A fitted model's guesses for possibly hypothetical materials (not first-principles results)

When substitutional germanium on the cadmium site (Ge_Cd) in NdCd3P3 (space group P6_3/mmc, no. 194) (in the growth environment that most promotes this defect) is calculated with ML-r2SCAN+rVV10 with HSE06 band edges (remark: further charges may be stable), the defect formation energy at the valence band maximum (q = 0) is 0.88 eV.